A fitted model's guesses.

With ML-r2SCAN+rVV10, we obtain for Ni₃BO (P6₃/mmc) an absorption of a small sphere in water (400 to 700 nm) of 20 μm²/μm³.
Calculations on AgRh₄Pt₂Sb₃ (P4̄m2) with ML-r2SCAN yield an absorption of a small sphere in water (400 to 700 nm) of 17 μm²/μm³.
With ML-r2SCAN, we obtain for PtRuLa₄ (C2/c) an absorption of a small sphere in water (400 to 700 nm) of 18 μm²/μm³.
Calculations on Rh₂Ir₃₀Cr₅V₃ (P6̄m2) with ML-r2SCAN yield an absorption of a small sphere in water (400 to 700 nm) of 7.1 μm²/μm³.
With ML-r2SCAN, we obtain for Ru₁₂Ti₂Zr₆YF₃ (P321) an absorption of a small sphere in water (400 to 700 nm) of 8.7 μm²/μm³.
With ML-r2SCAN, we obtain for AuPt₄InTb₂ (F4̄3m) an absorption of a small sphere in water (400 to 700 nm) of 24 μm²/μm³.
Calculations on Mg₁₂CuY₃ (P4/mmm) with ML-r2SCAN yield an absorption of a small sphere in water (400 to 700 nm) of 20 μm²/μm³.
With ML-r2SCAN, we obtain for Ag₇Ni₅ (C2/m) an absorption of a small sphere in water (400 to 700 nm) of 21 μm²/μm³.
Calculations on Ti7LuN8 (Fm-3m) with ML-r2SCAN yield an absorption of a small sphere in water (400 to 700 nm) of 44 μm²/μm³.
Calculations on Mn₂CuAc₃O₉ (P3̄m1) with ML-r2SCAN+U yield an absorption of a small sphere in water (400 to 700 nm) of 10 μm²/μm³.
With ML-r2SCAN, we obtain for Sc₄Zr₃Si₂N₅ (R3̄) an absorption of a small sphere in water (400 to 700 nm) of 20 μm²/μm³.
Calculations on Pt₂Pd₃Zr (P6/mmm) with ML-r2SCAN yield an absorption of a small sphere in water (400 to 700 nm) of 12 μm²/μm³.